Values estimated by a neural network.

Calculations on AsSb in R3m, rhombohedral with ML-optB86b-vdW yield an E_f of -0.02 eV atom⁻¹.

Calculations on the interface of LaScO3 with BaTiO3 on a (001) SrHfO3 substrate with an ML model of a dielectric-dependent hybrid + spin-orbit coupling (remark: this method failed a lab check) yield a conduction band step from the first layer to the second layer of -2.76 eV.